A fitted model's guesses for materials that may not exist.

Task: estimate the ML-r2SCAN with HSE06 band edges result for a ZrC/Si(001) stack, with Er segregation (remark: this method failed a lab check; 4f levels left out).
Answer: electron barrier height 0.25 eV

Task: estimate the ML-r2SCAN with HSE06 band edges result for an YGe/InGaAs2(110) stack (remark: this method failed a lab check).
Answer: electron barrier height -0.20 eV

Task: estimate the ML-r2SCAN with HSE06 band edges result for an YIn/GaP(110) stack (remark: this method failed a lab check).
Answer: electron barrier height 1.07 eV

Q: What does ML-r2SCAN with HSE06 band edges give for a V3Pd/Si(110) stack (remark: this method failed a lab check)?
A: The electron barrier height is 0.47 eV.

Task: estimate the ML-r2SCAN with HSE06 band edges result for a MgY/In2AsP(001) stack (remark: this method failed a lab check).
Answer: electron barrier height -0.32 eV

Q: What does ML-r2SCAN with HSE06 band edges give for a VCoSi/β-Ga2O3(-201) stack (remark: this method failed a lab check)?
A: The electron barrier height is -0.03 eV.

Task: estimate the ML-r2SCAN with HSE06 band edges result for MgAg on α-Ga2O3(0001) (remark: this method failed a lab check).
Answer: electron barrier height 0.09 eV

Q: What does ML-r2SCAN with HSE06 band edges give for a NiAs/CdS(10-10) stack (remark: this method failed a lab check)?
A: The electron barrier height is 0.42 eV.

Q: What does ML-r2SCAN with HSE06 band edges give for a RhPb2/CdZnTe2(001) stack (remark: this method failed a lab check)?
A: The electron barrier height is 0.70 eV.

Task: estimate the ML-r2SCAN with HSE06 band edges result for a La5Si3/GaN(000-1) stack (remark: this method failed a lab check).
Answer: electron barrier height 0.96 eV

Task: estimate the ML-r2SCAN with HSE06 band edges result for a HfPd3/Si(110) stack, with B segregation (remark: this method failed a lab check).
Answer: electron barrier height 0.68 eV

Task: estimate the ML-r2SCAN with HSE06 band edges result for a Ta2Co/6H-SiC(0001) stack (remark: this method failed a lab check).
Answer: electron barrier height 0.93 eV

Task: estimate the ML-r2SCAN with HSE06 band edges result for Ni2Si on diamond(110) (remark: this method failed a lab check).
Answer: electron barrier height 4.38 eV

Task: estimate the ML-r2SCAN with HSE06 band edges result for a VRh/InGaAs2(110) stack (remark: this method failed a lab check).
Answer: electron barrier height -0.06 eV

Q: What does ML-r2SCAN with HSE06 band edges give for a MgGa2/GaAs(001) stack (remark: this method failed a lab check)?
A: The electron barrier height is 0.51 eV.

Q: What does ML-r2SCAN with HSE06 band edges give for an AuIn2/GaN(0001) stack (remark: this method failed a lab check)?
A: The electron barrier height is 0.71 eV.